Please note that all values here are machine-learned estimates of the indicated method's results, not actual calculations or measurements. Some random noise has been added.

Note that the surrogate HSE06 pair stabilization energy (energy saved by combining two neutral defects into a neutral complex) for vanadium occupying one Si site adjacent to Hf on the Ge sublattice in SiGe, ordered as zinc blende (the real alloy is random) is about 2.1 eV.
Within the surrogate HSE06 approximation, the binding energy (energy released when two neutral defects form a neutral pair) for the Mo_Si substitutional defect with a substitutional Zr atom as its nearest neighbour in silicon takes the value 2.1 eV.
The surrogate HSE06 value of the pair binding energy for a monovacancy in the first coordination shell of Y occupying one Si site in Si (remark: all defects neutral) is 3.7 eV.
As for a defect pair in SiGe (F-43m) with substitutional Li on the Ge site next to Zr substituting for Si, the complex binding energy (sum of the two neutral formation energies minus that of the neutral pair) with surrogate HSE06 comes out at 2.97 eV.
Surrogate HSE06 predicts the pair binding energy (energy of the isolated neutral defects minus that of the neutral pair) for the first-neighbour pair formed by B at a site normally held by Ge and a single Al atom replacing Ge in SiGe, ordered as zinc blende (the real alloy is random) to be 0.2 eV.
The surrogate HSE06 prediction for the sequential binding energy (energy with which the preformed neutral cluster holds one further neutral interstitial) of the Al_i defect added to a complex of one vacancy and four Sb on adjoining lattice sites in Si is about 2.9 eV.
For the nearest-neighbour pair of an interstitial Au atom and a single Ru atom replacing Ge in SiGe, the pair binding strength (energy by which the neutral pair lies below its separate neutral constituents) expected from surrogate HSE06 is about 1.6 eV.
This section concerns a cluster of four Sn substituted next to a vacancy in Ge (Fd-3m) with Cr at an interstitial site attached, whose incremental binding energy (separate cluster and interstitial minus the combined complex, all neutral) in surrogate HSE06 is 2.43 eV.
The surrogate HSE06 number for the capture energy (drop in energy on adding one neutral interstitial to the neutral cluster) of Ge (Fd-3m) containing the C interstitial attached to the dopant-decorated vacancy Sn2V is about 4.16 eV.
We consider SiGe, ordered as zinc blende (the real alloy is random) containing Bi occupying one Si site and interstitial Ni as nearest neighbours (remark: all defects neutral), for which the surrogate HSE06 defect-pair binding energy is about -0.1 eV.
Here the complex binding energy (sum of the two neutral formation energies minus that of the neutral pair) for a substitutional H atom paired with Sn occupying one Ge site at nearest-neighbour distance in Ge is given by surrogate HSE06 as about 0.32 eV.
Surrogate HSE06 | the 1NN complex of a single vanadium atom replacing Ge with the Pd-on-Ge substitution in SiGe, ordered as zinc blende (the real alloy is random) (remark: all defects neutral) | defect-defect binding energy | 1.32 eV
